Estimates, from a fitted model

For each compound: ML-estimated modulus of compression [GPa]; ML-estimated thermal conductivity [W m⁻¹ K⁻¹]; ML-estimated atomic volume Ω [Å³]; ML-estimated formation enthalpy [eV/atom]; ML-estimated highest phonon frequency ω_max [meV]
PrV = 53 9 23.7 0.08 25.0
Sm₄.₉Gd₀.₁Ti₅F₁₇.₀₅ = 80 1.8 14.14 -3.52 59.0
FeBAs₂H₅NO₉ = 44.7 1.5 10.20 -1.32 302
K₂CrHGe₂O₇ = 63 1.6 14.13 -2.03 173
LiCrF4 = 60 2.8 10.78 -3.07 78.1
Nd₂N = 72 11 22.8 -1.06 40.5
TaC₀.₄₉₇N₀.₄₉₇ = 356 49 10.71 -0.94 77.9
In0.98Pb0.02 = 40.3 53 26.1 -0.04 13.9
Cl5EuH3 = 19.4 1.1 20.0 -1.50 160
Al₀.₈Ni₆.₂₅₆₈Tm₀.₀₆₃₂W₀.₈₈ = 211 21 11.59 -0.22 39.3
GdPd2.9Co0.1B0.35 = 146 16 16.21 -0.77 43.9
TbP₅W₂O₁₈ = 65 3.1 13.32 -2.53 154
Zn₇NiO₈ = 147 11 11.69 -1.74 73.4
Rb₂SeBr₆ = 16.1 0.56 32.4 -1.03 27.6
ScB₅O₈(OH)₂ = 56 4.2 10.03 -2.57 307
Ca3Ir2O7 = 156 4.8 12.19 -2.15 81.7